Surrogate-model predictions.

With ML-r2SCAN meta-GGA, we obtain for RuRh<sub>5</sub>Sb<sub>6</sub> (space group No. 26) a formation energy of -0.47 eV per atom. With ML-r2SCAN meta-GGA, we obtain for a (11-24)-oriented surface of ErRhWO<sub>6</sub> (space group No. 163) a surface energy of 1.30 J/m². With ML-RPBE, we obtain for a (01-12)-oriented surface of AgSn<sub>2</sub>Sb<sub>3</sub>Se<sub>6</sub> (space group No. 164) an adsorption energy of H by RPBE of 0.53 eV. Calculations on Ti<sub>3</sub>Rh<sub>2</sub> (space group No. 123) with ML-r2SCAN meta-GGA yield a plasma frequency of 3.86 eV.